# Learned estimates of DFT results for real and hypothetical materials

According to ML-DFT-r2SCAN, Ca4ErO(BO3)3 in #8 has an electronic part of the relative permittivity (ε$_{el}$) of 2.98.
According to ML-DFT-r2SCAN, monoclinic KLiP$_{2}$O$_{6}$(10$\bar{2}$) surface in P2$_{1}$/c, monoclinic has an ionization energy of 6.43 eV.
At the ML-DFT-r2SCAN level, a neutral O vacancy in Zr3MnO8 in P-43m (O-rich) shows a formation enthalpy of 2.75 eV.
At the ML-PBEsol + SOC level, trigonal Ta$_{2}$Pb in P$\bar{3}$m1, trigonal shows an intrinsic resistivity at 300 K of 38.3 uOhm cm.